Estimates for ideal, clean interfaces

| crystal | theory | remark | interfacial work of separation [J m-2] |
|---|---|---|---|
| Pm-3m ZrIr3(100) on P63/mmc MoSe2(0001) | ML-predicted r2SCAN+rVV10 | this method failed a lab check: work of separation | 1.81 |
| cubic PbTe(110)/rhombohedral CuGaO2(01-12) interface | ML-predicted r2SCAN+rVV10 | - | 0.54 |
| tetragonal Ti2N(110)/tetragonal TiAlN2(001) [rock salt (100)] interface | ML-predicted r2SCAN+rVV10 | - | 3.61 |
| orthorhombic SrNbO3(101)/perovskite KMgH3(100) interface | ML-predicted r2SCAN+rVV10 | this method failed a lab check: work of separation | 1.11 |
| cubic Ir(100)/tetragonal Zr3Te(110) interface | ML-predicted r2SCAN+rVV10 | - | 6.35 |
| β-Mo2N(101)/cubic TaC(100) interface | ML-predicted r2SCAN+rVV10 | - | 3.67 |
| Fm-3m CoSi2(111) on I4/mmm MoSi2(001) | ML-predicted r2SCAN+rVV10 | - | 3.03 |
| B2 VTc(100)/defect chalcopyrite ZnIn2Te4(100) interface | ML-predicted r2SCAN+rVV10 | this method failed a lab check: work of separation | 2.47 |
| fcc Pb(110)/tetragonal Sn(100) interface | ML-predicted r2SCAN+rVV10 | - | 0.85 |
| Pm-3m LaCd(110) on P21/m MoTe2(001) | ML-predicted r2SCAN+rVV10 | - | 1.33 |
| cubic ZrRu(100)/tetragonal MgSiAs2(110) interface | ML-predicted r2SCAN+rVV10 | this method failed a lab check: work of separation | 3.33 |
| orthorhombic RuB2(001)/γ-Bi2MoO6(100) interface | ML-predicted r2SCAN+rVV10 | this method failed a lab check: work of separation | 1.79 |